# Machine-learning estimates for materials that may not exist (not first-principles results)

When orthorhombic ZnGeN2(100)/rhombohedral MoS2(0001) is calculated with ML-r2SCAN+rVV10 (remark: this method failed a lab check), the W_sep is 0.43 J/m^2. We ran ML-r2SCAN+rVV10 on orthorhombic RbO(001)/orthorhombic NiSi(011), lattice match 3 (remark: this method failed a lab check) and found that its W_sep is 0.54 J/m^2.